Rough figures, taken from calculations and perturbed at random

Crystal; Space group; System; Theory; Remark; Migration energy (E_m) parallel to [0 0 1] [eV]
germanium(IV) oxide; P3121; B_i migration, α-quartz, +3 charge state; approximate HSE; r2SCAN's barrier changed by +0.32 eV from the smaller supercell to the larger, so it may not be converged in the cell's size; 0.46